Machine-learning estimates, not calculations

Compound & Symmetry & System & Theory & Result \\
\hline
diamond cubic Si & Fd-3m & Fe_i-Ni_i pair & ML-estimated HSE06 & binding energy evaluated at the valence band's top 0.18 eV \\
rutile SnO2 & - & Zr-on-Sn substitution immediately neighbouring the B-on-Sn substitution & ML-estimated HSE06 & binding energy (positive if they attract) (between neutral defects) 0.42 eV \\
ferroelectric orthorhombic HfO2 & - & nearest-neighbour configuration of Ti on the Hf sublattice and interstitial H & ML-estimated HSE06 & complex binding energy for total charge +2 0.15 eV \\
zircon-type HfSiO4 & - & B in place of one Si atom paired with Sr in place of one Hf atom & ML-HSE06 & pair binding energy (B_Si(+1) + Sr_Hf(0) → B_Si–Sr_Hf(+1)) 1.38 eV \\
2H-MoS2 & P63/mmc & Na_Mo-Re_Mo pair & estimated HSE06 & reaction energy gain for Na_Mo(-2) + Re_Mo(+1) → Na_Mo–Re_Mo(-1) 1.12 eV \\
4H-SiC & P63mc & one Ga atom in place of a host C atom and N occupying one C site on neighbouring sites & ML-estimated HSE06 & energy lowering upon pairing, Ga_C(-1) + N_C(+1) → Ga_C–N_C(0) 0.72 eV \\
monoclinic ZrO2 & - & complex of Mn on the Zr site and a H interstitial & estimated HSE06 & fixed-charge binding energy for Mn_Zr(0) + H_i(+1) → Mn_Zr–H_i(+1) 0.2 eV \\
SiGe, ordered as zinc blende (the real alloy is random) & - & interstitial Cr next to interstitial Si & surrogate HSE06 & binding energy (positive if they attract) (Cr_i(0) + Si_i(0) → Cr_i–Si_i(0)) 1.27 eV \\
wurtzite GaN & P63mc & Li on the Ga sublattice as a nearest neighbour of the N interstitial & estimated HSE06 & binding energy with the Fermi level at the conduction band's bottom 0.46 eV \\
argutite (GeO2) & - & C on the Ge sublattice paired with an empty Ge lattice site at nearest-neighbour distance & ML-HSE06 & binding energy (Fermi level at mid-gap) 1.36 eV \\
α-quartz SiO2 & - & Sn substituting for Si in the first coordination shell of one Se atom in place of a host O atom & ML-predicted HSE06 & equilibrium binding energy at the valence band's top 2.22 eV \\
bixbyite In2O3 & - & vacant oxygen site beside carbon on the indium site & ML-estimated HSE06 & energy lowering upon pairing, C_In(+1) + v_O(+1) + e⁻ → C_In–v_O(+1) 1.24 eV \\